# Machine-learning estimates for real and hypothetical materials

[ML-HSE06] Ag3Li3Lu4O9 (space group R3m) (remark: without LO-TO splitting): maximum zone-center phonon frequency (no LO-TO splitting) = 704 cm^-1
[ML-HSEsol] CdPb₄O₅ (space group #85) (remark: without LO-TO splitting): maximum zone-center phonon frequency (no LO-TO splitting) = 555 cm^-1
[ML-r²SCAN] BaMoRhO₆ (space group #149) (remark: without LO-TO splitting): maximum zone-center phonon frequency (no LO-TO splitting) = 722 cm^-1
[ML-r²SCAN+rVV10] ordered KCdBr₀.₇₅Cl₂.₂₅ (space group #3) (remark: without LO-TO splitting): maximum zone-center phonon frequency (no LO-TO splitting) = 262 cm^-1
[ML-r²SCAN] Ti3P-type Ta₃Si (remark: without LO-TO splitting): maximum zone-center phonon frequency (no LO-TO splitting) = 436 cm^-1
[ML-HSE06] Sc₄SbRh₃O₁₃ (space group #7) (remark: without LO-TO splitting): maximum zone-center phonon frequency (no LO-TO splitting) = 736 cm^-1
[ML-r²SCAN] Tl₄MoO₅ (space group #79) (remark: without LO-TO splitting): maximum zone-center phonon frequency (no LO-TO splitting) = 738 cm^-1
[ML-r²SCAN+U] Ra₂FeNpO₆ (space group #139) (remark: without LO-TO splitting): maximum zone-center phonon frequency (no LO-TO splitting) = 689 cm^-1
[ML-r²SCAN] Hf(CO₂)₂ (space group #60) (remark: without LO-TO splitting): maximum zone-center phonon frequency (no LO-TO splitting) = 1841 cm^-1
[ML-r²SCAN+U] NiTaV₂O₆ (space group #1) (remark: without LO-TO splitting): maximum zone-center phonon frequency (no LO-TO splitting) = 718 cm^-1
[ML-r²SCAN+rVV10] Mg4Sn2I13Cl3 (space group C2) (remark: without LO-TO splitting): maximum zone-center phonon frequency (no LO-TO splitting) = 299 cm^-1
[ML-r²SCAN] RbSb₂F₇ (space group #15) (remark: without LO-TO splitting): maximum zone-center phonon frequency (no LO-TO splitting) = 576 cm^-1
[ML-r²SCAN+rVV10] Cs₂K₂SiTe₄ (space group #47) (remark: without LO-TO splitting): maximum zone-center phonon frequency (no LO-TO splitting) = 344 cm^-1
[ML-r²SCAN+rVV10] WO2F2 (space group Cmcm) (remark: without LO-TO splitting): maximum zone-center phonon frequency (no LO-TO splitting) = 1006 cm^-1
[ML-r²SCAN] Li₂ZnF₄ (space group #74) (remark: without LO-TO splitting): maximum zone-center phonon frequency (no LO-TO splitting) = 540 cm^-1
[ML-r²SCAN+rVV10] SbIrS₄ (space group #31) (remark: without LO-TO splitting): maximum zone-center phonon frequency (no LO-TO splitting) = 383 cm^-1
[ML-PBEsol+U] Ca3Hf3Sb2O16 (space group Fmmm) (remark: without LO-TO splitting): maximum zone-center phonon frequency (no LO-TO splitting) = 861 cm^-1
[ML-r²SCAN] SnFeTeO6 (space group P-31c) (remark: without LO-TO splitting): maximum zone-center phonon frequency (no LO-TO splitting) = 704 cm^-1
[ML-r²SCAN0] Ba2SiO4 (space group I4/mmm) (remark: without LO-TO splitting): maximum zone-center phonon frequency (no LO-TO splitting) = 634 cm^-1
[ML-r²SCAN] AcSbO₄ (space group #2) (remark: without LO-TO splitting): maximum zone-center phonon frequency (no LO-TO splitting) = 739 cm^-1
[ML-r²SCAN] InGa₂N₃ (space group #36) (remark: without LO-TO splitting): maximum zone-center phonon frequency (no LO-TO splitting) = 677 cm^-1
[ML-r²SCAN] Be₇C₂N₂ (space group #160) (remark: without LO-TO splitting): maximum zone-center phonon frequency (no LO-TO splitting) = 1022 cm^-1
[ML-r²SCAN+rVV10] BiInS₃ (space group #160) (remark: without LO-TO splitting): maximum zone-center phonon frequency (no LO-TO splitting) = 291 cm^-1
[ML-r²SCAN+rVV10] C₁₀H₁₀Cl₆CoN₂ (space group #2) (remark: without LO-TO splitting): maximum zone-center phonon frequency (no LO-TO splitting) = 3475 cm^-1
[ML-r²SCAN] CsInO₂ (space group #194) (remark: without LO-TO splitting): maximum zone-center phonon frequency (no LO-TO splitting) = 511 cm^-1
[ML-r²SCAN] Rb₃Mn₂VCu₂AgSe₆ (space group #2) (remark: without LO-TO splitting): maximum zone-center phonon frequency (no LO-TO splitting) = 297 cm^-1
[ML-r²SCAN+U] Mg₁₁V₅O₁₆ (space group #6) (remark: without LO-TO splitting): maximum zone-center phonon frequency (no LO-TO splitting) = 630 cm^-1
[ML-r²SCAN] Ca(TaF₆)F (space group #2) (remark: without LO-TO splitting): maximum zone-center phonon frequency (no LO-TO splitting) = 678 cm^-1
[ML-r²SCAN] PtSc₇B₂₄O₄₈ (space group #1) (remark: without LO-TO splitting): maximum zone-center phonon frequency (no LO-TO splitting) = 1717 cm^-1
[ML-r²SCAN+U] In₃VO₇ (space group #63) (remark: without LO-TO splitting): maximum zone-center phonon frequency (no LO-TO splitting) = 818 cm^-1
[ML-r²SCAN] Mn₄Si₇ (space group #116) (remark: without LO-TO splitting): maximum zone-center phonon frequency (no LO-TO splitting) = 540 cm^-1
[ML-r²SCAN+U] LiFe(SeO4)2 (space group C2/m) (remark: without LO-TO splitting): maximum zone-center phonon frequency (no LO-TO splitting) = 971 cm^-1